Estimates, from a fitted model

Columns: ML-estimated modulus of compression [GPa]; ML-estimated highest phonon frequency [cm^-1]; ML-estimated volume per atom [Å³/atom]; ML-estimated Debye temperature Θ_D [K]
NaSi$_3$RhO$_8$ is 67 1110 12.34 480
FeAl$_2$Si$_2$ is 130 450 14.06 590
Cd$_3$Cs$_2$S$_4$ (space group P6$_3$/mmc, No. 194) is 27 316 28.7 180
NiMnO$_2$ is 160 418 9.95 530
Lu$_{0.3}$Tm$_{0.7}$VO$_4$ is 140 904 12.95 410
Ag$_3$CrO$_4$ is 64 804 14.30 210
W$_3$Pd$_2$N is 350 546 13.29 360
Lu$_3$S$_7$Nb is 75 422 20.3 290
Mn$_2$Gd$_2$O$_7$ is 200 684 11.33 530
gallane is 9 2539 13.24 260
Ni$_2$MnNaF$_7$ is 80 553 11.88 430
Mo$_4$Cr$_2$S$_{11}$ is 58 457 17.15 330
Ga$_2$YbAsO$_7$ is 130 984 12.30 420
tungsten trisulfide is 28 524 21.4 210
HgO5 is 23 1226 15.02 170
Sn$_2$RbF$_5$ is 20 462 19.09 200
Sr$_2$GeAs$_4$ (space group R$\bar{3}$, No. 148) is 44 286 26.6 250
Na$_2$Br (space group P$\bar{3}$1m, No. 162) is 15 184 29.3 200
La$_{1.57}$Ba$_{0.43}$MnO$_4$ is 120 672 14.26 370
In$_2$Al$_2$Ca$_9$As$_6$P$_4$ is 52 389 24.2 310
NaGaTi$_2$O$_6$ is 120 831 11.48 560
CuH18C4N10I2O2 is 14 3900 11.02 250
CaNaF$_3$ is 57 416 13.81 460
Ti3Te2Au is 80 251 20.9 240